Estimated by a model fitted to DFT

compound; method; remark; result
film of orthorhombic Pt₂Ge₃(201) on monoclinic niobium triselenide (001); ML-predicted r²SCAN+rVV10; -; separation work 0.93 J m-2
I41/amd MoB(001) on P63/mmc MoS2(0001); ML-predicted r²SCAN+rVV10; this method failed a lab check: work of separation; separation work 0.71 J m-2
film of hexagonal zirconium(0001) on hexagonal ZrNi₃(101̄1); ML-predicted r²SCAN+rVV10; -; separation work 4.76 J m-2
film of monoclinic Ta₂Se₃(101̄) on orthorhombic dicalcium silicate (100); ML-predicted r²SCAN+rVV10; this method failed a lab check: work of separation; separation work 0.46 J m-2
Cmcm Fe3Al2Si4(010) on I41md NbP(001); ML-predicted r²SCAN+rVV10; -; separation work 3.66 J m-2
P-31c Ti6O(10-10) on Pbcn Mo2C(010); ML-predicted r²SCAN+rVV10; -; separation work 6.34 J m-2
Pmn21 Ag3PS4(100) on I41/a ZrGeO4(112); ML-predicted r²SCAN+rVV10; -; separation work 0.78 J m-2
film of cubic iridium(110) on rhombohedral LiRhO₂(101̄4); ML-predicted r²SCAN+rVV10; this method failed a lab check: work of separation; separation work 2.72 J m-2
film of cubic dititanium carbide (100) on cubic barium zirconate (100); ML-predicted r²SCAN+rVV10; this method failed a lab check: work of separation; separation work 2.89 J m-2
Im-3m Li(110) on Pnnm RuAs2(101); ML-predicted r²SCAN+rVV10; this method failed a lab check: work of separation; separation work 2.31 J m-2
film of rhombohedral RbLuO₂(0001) on orthorhombic barium zinc oxysulfide (110); ML-predicted r²SCAN+rVV10; -; separation work 0.6 J m-2
iridium(111) on a pentamolybdenum trisilicide (101) (W5Si3 structure) substrate; ML-predicted r²SCAN+rVV10; this method has passed no lab check, and failed one on pairs that react; ideal work of separation (W_sep) 5 J m-2
film of tetragonal tin dioxide (110) on tetragonal strontium hydride bromide (001); ML-predicted r²SCAN+rVV10; -; separation work 0.57 J m-2
P-3m1 Ta2C(01-11) on Pm-3m YPt3(111); ML-predicted r²SCAN+rVV10; -; separation work 3.59 J m-2
film of cubic iron rhodium (110) on tetragonal La₂BiO₂(103); ML-predicted r²SCAN+rVV10; -; separation work 1.85 J m-2
film of hexagonal LaGa₂(101̄2) on tetragonal CoPt(001); ML-predicted r²SCAN+rVV10; -; separation work 3.21 J m-2
film of hexagonal niobium gallium carbide (0001) on cubic lithium(111); ML-predicted r²SCAN+rVV10; -; separation work 2.11 J m-2
film of cubic sodium iodide (100) on orthorhombic potassium peroxide (110); ML-predicted r²SCAN+rVV10; -; separation work 0.35 J m-2
film of tantalum nitride (112̄0) (P6̄2m) on orthorhombic dinickel silicide (101); ML-predicted r²SCAN+rVV10; -; separation work 2.35 J m-2
film of tetragonal FeNi(100) on cubic cadmium sulfide (100); ML-predicted r²SCAN+rVV10; this method failed a lab check: work of separation; separation work 2.01 J m-2
R-3m PtCoO2(0001) on Pnma Co2Si(101); ML-predicted r²SCAN+rVV10; -; separation work 5.61 J m-2
film of tetragonal zirconium silicon selenide (001) on cubic Ti₃InN(100); ML-predicted r²SCAN+rVV10; -; separation work 1.65 J m-2
film of tetragonal NbBO₄(100) on tetragonal zinc germanium arsenide (101); ML-predicted r²SCAN+rVV10; -; separation work 0.77 J m-2
film of cubic Cu₃Au(111) on hexagonal hafnium(0001); ML-predicted r²SCAN+rVV10; -; separation work 3.96 J m-2
film of cubic Nb₃Te(110) on tetragonal Nb₃Si(110); ML-predicted r²SCAN+rVV10; -; separation work 4.78 J m-2
film of cubic ScPtSb(100) on cubic calcium oxide (100); ML-predicted r²SCAN+rVV10; -; separation work 0.68 J m-2
film of hexagonal tungsten carbide (101̄0) on rhombohedral sodium bismuthate (0001); ML-predicted r²SCAN+rVV10; this method failed a lab check: work of separation; separation work 0.39 J m-2
film of orthorhombic titanium monoboride (001) on cubic Ti₃AlN(100); ML-predicted r²SCAN+rVV10; -; separation work 5.9 J m-2
Pm-3n W(100) on Pm-3n V3Sb(110); ML-predicted r²SCAN+rVV10; -; separation work 6.51 J m-2
film of trigonal tantalum hemicarbide (0001) on cubic strontium oxide (100); ML-predicted r²SCAN+rVV10; this method failed a lab check: work of separation; separation work 1.04 J m-2
Pm-3m NdCd(100) on Pm-3m VIr3(111); ML-predicted r²SCAN+rVV10; -; separation work 3.78 J m-2
I-42d CuInS2(101) on F-43m ZnSe(110); ML-predicted r²SCAN+rVV10; -; separation work 0.39 J m-2